compound, symmetry, theory, predicted band gap [eV]
URb2Br6, Fm-3m, ML-HSE06+D3, 3.06
YLuMgS4, Imma, ML-HSE06, 2.91
Fr3Mg2RuO6, C2/m, ML-HSE06, 2.57
ordered Al5Si0.5Ge0.5Te0.5Se0.5As3, P1, ML-HSE06, 1.81
AlSrRbF6, Imma, ML-HSE06, 8.90
Ga2Mn13O16, I4/mmm, ML-G0W0 with spin-orbit coupling, 2.12
Ta3Tl2Cl9, C2/m, ML-HSE06, 1.71
Bi12In7Te3Se12, P4/mmm, ML-HSE06, 0.00
NiNb2SrO5, P4mm, ML-HSE06, 0.00
ScInPbS4, Cmcm, ML-HSE06, 1.74
Hf2ThN4, Pnma, ML-HSE06, 1.12
BaTeO3, P2/c, ML-G0W0 with spin-orbit coupling, 5.31
Cs2K2MgGa2Sb4, Pccm, ML-HSE06, 1.11
SnRbF3, Pm-3m, ML-HSE06, 2.94
Nb5TaSrK2H18, P1, ML-HSE06, 0.46
ZnBaSiO4, Cm, ML-DD-r2SCANH with spin-orbit coupling, 7.19
CuBa2NaC2, P4_2/mnm, ML-HSE06, 0.00
Ca(HSeO4)2·H2O, P21/c, ML-HSE06, 5.98
Ba5P3, P6_3/mcm, ML-HSE06, 0.00
Zn27SeS26, F-43m, ML-HSEsol, 3.19
SnZn3Na2P4, P222_1, ML-HSE06, 1.14
SnCuKRbO4, I-4, ML-HSE06, 3.16
Cu2TiO2, P6_3/mmc, ML-HSE06, 0.00
BaNb3Fe4IrRh, R3m, ML-HSE06, 0.00
ordered Cs1.5Na0.5BeF4, P-3m1, ML-HSE06, 9.17
AlZnLi4As3, Cm, ML-HSE06, 1.56
Sr3CaAl3Ga3Te10, P1, ML-HSE06, 1.69
ZnMgTeO, P3m1, ML-DD-RSH-CAM with spin-orbit coupling, 2.09
BiInS4, P2/m, ML-HSE06, 0.58
ZrLiNaF6, P-31c, ML-HSE06, 9.31
VZrTe3, C2/m, ML-HSE06, 0.22
Ni2CoRb2S4, Fmmm, ML-HSE06, 2.21